At the ML model of a dielectric-dependent hybrid + SOC level, Ca0.5Pb0.5Zr0.75Sn0.25O3/PbZrO3 on PbSnO3(001) (remark: this method failed a lab check) shows a hole barrier from the first layer into the second of 0.1 eV.

According to ML-r²SCAN+rVV10, monoclinic Hf₂Te (001) deposited on cubic SrTiO₃ (100) (remark: this method failed a lab check) has a work of separation of 1.5 J/m².

At the ML-HSEsol level, Rb₂P₂S₆ (Immm) shows an electronic permittivity of 3.6.

According to ML-r²SCAN, SnZn₂TiHfLu₂O₁₁ (P2₁/c) has a bulk modulus of 181 GPa.